Approximate values: calculated results with some random noise added.

The approximate DFT-r2SCAN value of the change in the band offsets of In₀.₅Al₀.₅P relative to In₀.₅Ga₀.₅P for an interfacial Sc impurity occupying the Al, Ga or In site in the In₀.₅Al₀.₅P-on-In₀.₅Ga₀.₅P(001) heterostructure (1.55 x 10^14 cm^-2) is 0.01 eV.
The change in the band offsets of In₀.₂₅Ga₀.₇₅As relative to GaAs for N in place of As at the interface of In0.25Ga0.75As on GaAs(001) (1.56×10¹⁴ per cm²), according to approximate DFT-HSE06, is about 0.05 eV.
Going by approximate DFT-HSE06, the change in the band offsets of GaAs relative to Ge for the GaAs/Ge(110) heterojunction with C replacing an interfacial Ge atom (1.46 x 10^14 cm^-2) should be 0.1 eV.
If you need the change in the band offsets of AlN relative to GaN for the hydrogen interstitial at the interface between AlN and the GaN(0001) substrate (2.85 x 10^14 cm^-2), approximate DFT-r2SCAN gives -0.1 eV.
The table lists the approximate DFT-r2SCAN band alignment shift δ(E_Ge − E_Si) for the Ge/Si(110) heterojunction with C on an interfacial Ge or Si site (0.8 x 10^14 cm^-2) as 0.00 eV.
Approximate DFT-HSE06 puts the change in the band offsets of Si₀.₅Ge₀.₅ relative to Ge for Pb substituting for Ge or Si at the interface between Si₀.₅Ge₀.₅ and the Ge(001) substrate (1.55 x 10^14 cm^-2) (remark: the alloy is an ordered stand-in) at about 0.00 eV.
Using approximate DFT-r2SCAN, we find that the change in the band offsets of Al₀.₅Ga₀.₅As relative to GaAs for substitutional Sb on the As site at the Al₀.₅Ga₀.₅As/GaAs(001) interface (0.78 x 10^14 cm^-2) is about -0.01 eV.
The approximate DFT-r2SCAN prediction for the change in the band offsets of InAs relative to GaSb of substitutional N on the Sb site at the InAs/GaSb(001) interface (1.33 x 10^14 cm^-2) is 0.11 eV.
Modelling Mn_Al or Mn_Ga at the Al₀.₂₅Ga₀.₇₅N/GaN(0001) interface (2.85 x 10^14 cm^-2) with approximate DFT-HSE06, one finds that the change in the band offsets of Al₀.₂₅Ga₀.₇₅N relative to GaN is 0.11 eV.
In this work, the change in the band offsets of Al₀.₅Ga₀.₅As relative to GaAs for the chlorine interstitial at the interface between Al₀.₅Ga₀.₅As and the GaAs(001) substrate (1.56 x 10^14 cm^-2) at the approximate DFT-HSE06 level is 0.06 eV.
What does approximate DFT-r2SCAN give for the change in the band offsets of In₀.₂₅Ga₀.₇₅As relative to GaAs of substitutional P on the As site at the In₀.₂₅Ga₀.₇₅As/GaAs(001) interface (1.56 x 10^14 cm^-2)? 0.0 eV.
The short answer is that the approximate DFT-r2SCAN change in the band offsets of Si₀.₇₅Ge₀.₂₅ relative to Si for substitutional Sn on Ge or Si sites at the Si₀.₇₅Ge₀.₂₅/Si(110) interface (0.6 x 10^14 cm^-2) (remark: the alloy is an ordered stand-in) is 0.02 eV.
The approximate DFT-HSE06 change in the band offsets of In₀.₅Al₀.₅As relative to InP for Sb_As or Sb_P at the In₀.₅Al₀.₅As/InP(001) interface (1.43 x 10^14 cm^-2) is 0.00 eV.
Within approximate DFT-HSE06, the change in the band offsets of Si₀.₇₅Ge₀.₂₅ relative to Si for Sn in place of Ge or Si at the interface of Si0.75Ge0.25 on Si(001) (1.69×10¹⁴ per cm²) (remark: the alloy is an ordered stand-in) comes to about 0.0 eV.
We consider substitutional N on Ge or Si sites at the Si₀.₅Ge₀.₅/Si(001) interface (1.69 x 10^14 cm^-2) (remark: another sort of site lies lower; the alloy is an ordered stand-in), for which the approximate DFT-r2SCAN change in the band offsets of Si₀.₅Ge₀.₅ relative to Si is 0.00 eV.
For Se in place of Ge at the interface of GaAs on Ge(001) (1.55×10¹⁴ per cm²), the approximate DFT-r2SCAN change in the band offsets of GaAs relative to Ge is 0.4 eV.
